Formula  Space group  Method  Remark  Result
Pt3Ru5CoIn  R3m, No. 160  ML-r²SCAN  -  bulk modulus K 249 GPa
Si(100) covered by PtAl2  -  ML-r2SCAN with HSE06 band edges  this method failed a lab check  Ec − EF at the interface 0.69 eV
Ca4Mn4Al3CoO24  P-1, No. 2  ML-HSE06  -  clamped-ion dielectric permittivity ε(∞) 4.77
FeTeMo2O6F7  P42/m  ML-r2SCAN+U and HSE06  -  static dielectric constant κ 11.8